Rough figures, taken from calculations and perturbed at random

Q: What does approximate HSE06 give for interstitial helium (He$_{i}$) diffusion in tetragonal GaInAs$_2$ (space group P-4m2, no. 115) (ordered zinc-blende, neutral charge state)?
A: The migration energy in the (0 0 1) plane is 0.34 eV.

Task: estimate the approximate r²SCAN result for S migration by the interstitial mechanism in Cu2O (space group Pn-3m) (cuprite, charge 0, unpaired electrons: 2).
Answer: E$_{mig}$ for 3D diffusion 0.62 eV